Machine-learning estimates, not calculations

- bixbyite In2O3 [Ia-3], W on In's site next to a vacancy of O: ML-predicted HSE06 (remark: shallow levels aren't counted) ε(5+/3+) − Ev 1.75 eV
- Ge, Sn_{Ge}-Zn_{Ge} associate: ML-HSE06 (remark: shallow levels aren't counted) ε(-/2-) − Ev 0.18 eV
- zircon-type ZrSiO4, C_{O}-Sc_{Si} associate: ML-predicted HSE06 (remark: shallow levels aren't counted) ε(2-/3-) − Ev 4.45 eV
- Si2N2O [Cmc21], Ga on O's site next to P on N's site: ML-estimated HSE06 (remark: shallow levels aren't counted) ε(-/2-) − Ev 5.18 eV
- wurtzite GaN [P63mc], Na on Ga's site next to interstitial Fe: ML-HSE06 (remark: shallow levels aren't counted) ε(2+/+) − Ev 0.2 eV
- monoclinic ZrO2 [P21/c], B_{Zr}-Y_{Zr} associate: estimated HSE06 (remark: shallow levels aren't counted) ε(0/2-) − Ev 1.42 eV
- GaAs, Nb_{Ga}-Li_{i} associate: ML-predicted HSE06 (remark: shallow levels aren't counted) ε(2+/+) − Ev 0.32 eV
- beta-Ga2O3 [C2/m], Fe_{Ga}-Y_{Ga} associate: estimated HSE06 (remark: shallow levels aren't counted) ε(0/-) − Ev 3.74 eV
- beta-Si3N4 [P63/m], Mn on Si's site next to a vacancy of N: surrogate HSE06 (remark: shallow levels aren't counted) ε(-/2-) − Ev 3.68 eV
- monoclinic HfO2 [P21/c], Fe_{Hf}-P_{O} associate: ML-predicted HSE06 (remark: shallow levels aren't counted) ε(4+/3+) − Ev 1.53 eV
- C-type Y2O3, Cl_{O}-Fe_{i} associate: ML-estimated HSE06 (remark: shallow levels aren't counted) ε(+/0) − Ev 4.93 eV
- α-Al2O3 [R-3c], B on Al's site next to interstitial N: estimated HSE06 (remark: shallow levels aren't counted) ε(2+/+) − Ev 1.79 eV
- zinc-blende Si0.5Ge0.5, F_{Si}-Na_{Si} associate, chemically ordered alloy: ML-estimated HSE06 (remark: shallow levels aren't counted) ε(+/0) − Ev 0.18 eV
- zircon-type HfSiO4, Ta_{Si}-Hf_{i} associate: estimated HSE06 (remark: shallow levels aren't counted) ε(4+/3+) − Ev 3.34 eV
- Si, Cu_{i}-N_{i} associate: ML-predicted HSE06 (remark: shallow levels aren't counted) ε(2+/+) − Ev 0.01 eV
- 2H-MoS2 [P63/mmc], C_{i}-Co_{i} associate: ML-predicted HSE06 (remark: shallow levels aren't counted) ε(2+/+) − Ev 0.09 eV
- α-quartz SiO2 [P3221], Br on O's site next to Sn on Si's site: surrogate HSE06 (remark: shallow levels aren't counted) ε(+/0) − Ev 4.4 eV
- ZnO, Cl_{O}-P_{Zn} associate: estimated HSE06 (remark: shallow levels aren't counted) ε(4+/2+) − Ev 1.16 eV
- rutile GeO2 [P42/mnm], P on Ge's site next to S on O's site: ML-estimated HSE06 (remark: shallow levels aren't counted) ε(3+/+) − Ev 0.52 eV
- cubic diamond (C), Be_{C}-N_{i} associate: surrogate HSE06 (remark: shallow levels aren't counted) ε(0/-) − Ev 2.28 eV
- InP, Mg_{In}-F_{i} associate: ML-HSE06 (remark: shallow levels aren't counted) ε(0/2-) − Ev 0.8 eV
- rutile SnO2 [P42/mnm], N_{O}-W_{Sn} associate: estimated HSE06 (remark: shallow levels aren't counted) ε(6+/5+) − Ev 0.13 eV
- wurtzite AlN [P63mc], Cl on N's site next to interstitial vanadium (V, which isn't a vacancy): surrogate HSE06 (remark: shallow levels aren't counted) ε(5+/4+) − Ev 0.83 eV
- ZnGaInO4 [P2/m], Sb_{Ga}-Zn_{i} associate, chemically ordered alloy: surrogate HSE06 (remark: shallow levels aren't counted) ε(4+/2+) − Ev 2.05 eV
- CaF2 [Fm-3m], C_{F}-Mn_{Ca} associate: ML-predicted HSE06 (remark: shallow levels aren't counted) ε(0/-) − Ev 5.59 eV
- CuAu-I ordered InGaAs2 [P-4m2], F on As's site next to I on As's site, an ordered alloy: estimated HSE06 (remark: shallow levels aren't counted) ε(2+/+) − Ev 0.59 eV
- h-BN [P63/mmc], Mg_{B}-Sr_{B} associate: ML-predicted HSE06 (remark: shallow levels aren't counted) ε(0/-) − Ev 2.6 eV
- α-BeO, La_{Be}-Te_{O} associate: ML-predicted HSE06 (remark: shallow levels aren't counted) ε(2+/+) − Ev 1.66 eV
- GaP, C_{Ga}-H_{i} associate: ML-predicted HSE06 (remark: shallow levels aren't counted) ε(0/-) − Ev 2.17 eV
- ordered Hf0.5Zr0.5O2 [Pc], Al_{Zr}-P_{O} associate, chemically ordered alloy: ML-estimated HSE06 (remark: shallow levels aren't counted) ε(4+/2+) − Ev 2.48 eV
- sphalerite (ZnS), H_{i}-O_{i} associate: ML-estimated HSE06 (remark: shallow levels aren't counted) ε(+/-) − Ev 1.35 eV
- cubic Sc2O3, Hf_{Sc}-Nb_{Sc} associate: estimated HSE06 (remark: shallow levels aren't counted) ε(0/-) − Ev 5.12 eV